Estimated by a model fitted to DFT

We ran surrogate HSE06 on Cl on P's site next to Ga on P's site in zinc-blende InP [F-43m] (remark: shallow levels aren't counted) and found that its trap level E$_t$ − E$_v$ (+/0) is 0.6 eV.
When iodine hopping between interstitial positions in fluorite-type CaF$_2$ (charge state -1) is calculated with ML-HSE06, the migration barrier is 1 eV.
When the chromium–sodium complex (Cr$_\text{i}$–Na$_\text{Si}$) in beta-Si$_3$N$_4$ is calculated with ML-estimated HSE06, the pair binding energy (Na$_\text{Si}$′ + Cr$_\text{i}^{••}$ ⇌ (Na$_\text{Si}$–Cr$_\text{i}$)$^{•}$, energy cost of separating the pair) is 3.28 eV.
We ran surrogate HSE06 on the manganese–nitrogen complex (Mn$_\text{i}$–N$_\text{B}$) in hexagonal BN and found that its pair binding energy (N$_\text{B}^{×}$ + Mn$_\text{i}^{×}$ ⇌ (N$_\text{B}$–Mn$_\text{i}$)$^{×}$, energy cost of separating the pair) is 3.21 eV.
When La on Hf's site next to Te on O's site in monoclinic HfO2 [P21/c] is calculated with ML-predicted HSE06, the pair binding energy (neutral pair from neutral constituents, energy cost of separating the pair) is 2 eV.
When the silicon–nitrogen complex (Si$_\text{Ge}$–N$_\text{Si}$) in zinc blende SiGe (long-range-ordered alloy) is calculated with ML-predicted HSE06 (remark: shallow levels aren't counted), the trap level E$_t$ − E$_v$ (+/0) is 0.14 eV.
We ran surrogate HSE06 on the beryllium–antimony complex (Be$_\text{i}$–Sb$_\text{Si}$) in ZrSiO$_4$ [I4$_1$/amd] (remark: shallow levels aren't counted) and found that its trap level E$_t$ − E$_v$ (3+/+) is 3.5 eV.
When diffusion of carbon-site arsenic via carbon vacancies in diamond-cubic C (charge state +1) is calculated with estimated HSE06, the migration barrier is 9.53 eV.
We ran surrogate HSE06 on the zinc–calcium complex (Zn$_\text{Al}$–Ca$_\text{Al}$) in alpha-Al$_2$O$_3$ [R-3c] (remark: shallow levels aren't counted) and found that its trap depth E$_c$ − E$_t$ (+/0) is 7.44 eV.
We ran ML-r2SCAN on silicon hopping between interstitial positions in GaP (charge state +2) and found that its migration barrier is 1.34 eV.
We ran ML-predicted r2SCAN on germanium hopping between interstitial positions in rutile SnO$_2$ (charge state +4) and found that its migration barrier is 0.51 eV.
We ran estimated HSE06 on interstitial Mn next to interstitial Na in wurtzite AlN [P63mc] (remark: shallow levels aren't counted) and found that its trap level E$_t$ − E$_v$ (2+/+) is 2.7 eV.
We ran estimated HSE06 on Re on Ga's site next to Re on Ga's site in wurtzite GaN [P63mc] and found that its pair binding energy (Re$_\text{Ga}^{×}$ + Re$_\text{Ga}^{×}$ ⇌ (Re$_\text{Ga}$–Re$_\text{Ga}$)$^{×}$, energy cost of separating the pair) is 1.1 eV.
We ran ML-HSE06 on the hydrogen–carbon complex (H$_\text{i}$–C$_\text{Se}$) in ZnSe and found that its pair binding energy (C$_\text{Se}$′ + H$_\text{i}^{•}$ ⇌ (C$_\text{Se}$–H$_\text{i}$)$^{×}$, energy cost of separating the pair) is 1.87 eV.
We ran ML-predicted HSE06 on a vanadium interstitial defect complexed with an antimony-on-gallium substitution in β-Ga$_2$O$_3$ [C2/m] (remark: shallow levels aren't counted) and found that its trap level E$_t$ − E$_v$ (2+/+) is 2.97 eV.
When the yttrium–gallium complex (Y$_\text{Ge}$–Ga$_\text{Ge}$) in rutile GeO$_2$ is calculated with ML-predicted HSE06 (remark: shallow levels aren't counted), the trap level E$_t$ − E$_v$ (+/0) is 0.17 eV.
We ran ML-estimated HSE06 on Mo on W's site next to Mo on W's site in 2H-WS2 [P63/mmc] and found that its pair binding energy (Mo$_\text{W}^{×}$ + Mo$_\text{W}^{×}$ ⇌ (Mo$_\text{W}$–Mo$_\text{W}$)$^{×}$, energy cost of separating the pair) is -0.17 eV.
When Lu on Cu's site next to interstitial Co in Cu2O [Pn-3m] is calculated with ML-estimated HSE06, the pair binding energy (Lu$_\text{Cu}^{•}$ + Co$_\text{i}^{•}$ ⇌ (Lu$_\text{Cu}$–Co$_\text{i}$)$^{••}$, energy cost of separating the pair) is -0.14 eV.
We ran ML-predicted HSE06 on the titanium–phosphorus complex (Ti$_\text{Al}$–P$_\text{O}$) in rhombohedral perovskite LaAlO$_3$ (remark: shallow levels aren't counted) and found that its trap level E$_t$ − E$_v$ (4+/2+) is 1.73 eV.
When the oxygen–carbon complex (O$_\text{i}$–C$_\text{O}$) in hafnon (HfSiO$_4$) is calculated with surrogate HSE06, the pair binding energy (C$_\text{O}^{•}$ + O$_\text{i}^{×}$ ⇌ (C$_\text{O}$–O$_\text{i}$)$^{•}$, energy cost of separating the pair) is 5.23 eV.
We ran ML-HSE06 on the sodium–molybdenum complex (Na$_\text{Zr}$–Mo$_\text{Zr}$) in baddeleyite (ZrO$_2$) and found that its pair binding energy (Fermi level at the host's own trapped hole's level, energy cost of separating the pair) is -0.43 eV.
When the magnesium–lithium complex (Mg$_\text{Ti}$–Li$_\text{Ti}$) in tetragonal SrTiO$_3$ [I4/mcm] is calculated with ML-estimated HSE06 (remark: shallow levels aren't counted), the trap level E$_t$ − E$_v$ (-/3-) is 0.97 eV.
We ran estimated HSE06 on the lithium–arsenic complex (Li$_\text{i}$–As$_\text{Si}$) in 4H-SiC and found that its pair binding energy (As$_\text{Si}^{•}$ + Li$_\text{i}$′ ⇌ (As$_\text{Si}$–Li$_\text{i}$)$^{×}$, energy cost of separating the pair) is 0.98 eV.
We ran ML-estimated HSE06 on diffusion of indium-site lutetium via indium vacancies in bixbyite In$_2$O$_3$ (charge state -3) and found that its migration barrier is 2.52 eV.
We ran ML-predicted HSE06 on the iodine–gallium complex (I$_\text{O}$–Ga$_\text{Si}$) in alpha-quartz SiO$_2$ [P3$_2$21] and found that its pair binding energy (Ga$_\text{Si}^{×}$ + I$_\text{O}^{••}$ ⇌ (Ga$_\text{Si}$–I$_\text{O}$)$^{••}$, energy cost of separating the pair) is 3.04 eV.
We ran ML-estimated HSE06 on the niobium–calcium complex (Nb$_\text{Mo}$–Ca$_\text{Mo}$) in 2H-MoS$_2$ [P6$_3$/mmc] (remark: shallow levels aren't counted) and found that its trap level E$_t$ − E$_v$ (0/-) is 0.2 eV.
When a defect pair of B substituting for Zn and P substituting for O in zinc(II) oxide is calculated with surrogate HSE06, the pair binding energy (neutral pair from neutral constituents, energy cost of separating the pair) is 2.51 eV.
When interstitial Fe next to interstitial Fe in diamond cubic Si [Fd-3m] is calculated with ML-estimated HSE06, the pair binding energy (neutral pair from neutral constituents, energy cost of separating the pair) is 0.35 eV.
We ran estimated HSE06 on diffusion of boron-site hafnium via boron vacancies in zinc blende BAs (charge state -2) and found that its migration barrier is 3.87 eV.
When the vacancy–zirconium complex (V$_\text{Ga}$–Zr$_\text{In}$) in InGaZnO$_4$ [P2/m] (long-range-ordered alloy) is calculated with ML-estimated HSE06 (remark: shallow levels aren't counted), the trap level E$_t$ − E$_v$ (3+/2+) is 0.1 eV.
When diffusion of molybdenum-site indium via molybdenum vacancies in Mo is calculated with ML-predicted r2SCAN, the migration barrier is 1.71 eV.
When the copper–arsenic complex (Cu$_\text{i}$–As$_\text{Ge}$) in Ge is calculated with estimated HSE06, the pair binding energy (neutral pair from neutral constituents, energy cost of separating the pair) is 0.1 eV.